- AlGaN$_2$(000-1) covered by Y$_5$Si$_3$: ML-r²SCAN with HSE06 band edges (remark: this method failed a lab check) φ$_{Bn}$ 1.92 eV
- GaN(10-10) covered by Zr$_2$Si: ML-r²SCAN with HSE06 band edges (remark: this method failed a lab check) φ$_{Bn}$ 0.78 eV
- AlP(001) covered by ZrOs: ML-r²SCAN with HSE06 band edges (remark: this method failed a lab check) φ$_{Bn}$ 0.45 eV
- Si(001) covered by HfAl$_3$, with interfacial Se: ML-r²SCAN with HSE06 band edges (remark: this method failed a lab check) φ$_{Bn}$ 0.25 eV